A fitted model's guesses for materials that may not exist (not first-principles results):

- triclinic K7O2I2Br (P-1): ML-LDA incompressibility 17 GPa